Estimates for ideal, clean interfaces

CrB (010) [Cmcm]/Gd2BiO2 (001) [I4/mmm] interface | surrogate r2SCAN+rVV10 | work of separation: 2.82 J/m²
CuGaSe2 (110) [I-42d]/ScPtSb (110) [F-43m] interface | surrogate r2SCAN+rVV10 | work of separation: 1.12 J/m²